These calculated values have been blurred a little, so none is exact.

Applied to Ti migration by the interstitial mechanism in InGaZnO4 (P2/m, ordered crystalline, charge +4) (remark: In r2SCAN a form with the displaced host atom further from the guest, or the host further rearranged, lies up to 0.9 eV below the lowest compact form), approximate r2SCAN meta-GGA gives the upper bound for the barrier height of long-range 3-D migration as 2.74 eV.
Question: For S in place of N at the interface of AlN on GaN(0001) (2.85×10¹⁴ per cm²), what is the energy with respect to the main interfacial site when substituting for nitrogen in the fourth atomic layer of GaN in approximate r2SCAN meta-GGA? Answer: -0.03 eV.
For the diffusion barrier in the (0 1 0) plane (upper limit) for Si migration by the interstitial mechanism in HfO2 (Pca21, polar orthorhombic, charge +4), the approximate r2SCAN meta-GGA value is 2.1 eV.
For the Schottky barrier to the conduction band for ZrNi on top of AlN(0001) (remark: this method failed its lab check), the approximate r²SCAN with HSE06 band edges value is 2.49 eV.
Checked the approximate HSE06 hybrid DFT binding energy of the complex for neutral defects (energy cost of separating the pair) for a copper–oxygen divacancy in Cu2O (Pn-3m) (remark: the host may rearrange around v_Cu(0)) and got about -0.62 eV.
In approximate r²SCAN+rVV10 with HSE06 band edges, the conduction band lineup (WS2 measured from SbI3) associated with WS2/SbI3 bilayer is -0.2 eV.
